Estimates, from a fitted model

The room-temperature ML-estimated isotropic shear modulus in P4/mmm CaCl4Hg is 8.8 GPa. Exercise 4. Use the fact that the ML-estimated thermal conductivity κ of Cu2PtSnSe4 is 2.30 W/(m K). In what follows, the ML-estimated bandgap of K8FeSn4I8Br10 is taken as 2.1 eV. The ML-estimated mean atomic volume of Na2CoNiS4 [R-3m] is 17.5 Å³/atom at ambient temperature.